Estimates from a network trained on simulations for materials that may not exist (not first-principles results).

Compound  Space group  Theory  Electron mass (in the ab plane) [m_e]
AcInAlH (actinium indium aluminum hydride)  P3m1  ML-r²SCAN  0.241
Dy3FO12Se4  P63mc  ML-r²SCAN  6.1
BaScPbH (barium scandium lead hydride)  P3m1  ML-r2SCAN+rVV10  0.40
MnO6PSr2  I4/m  ML-r2SCAN+U  1.02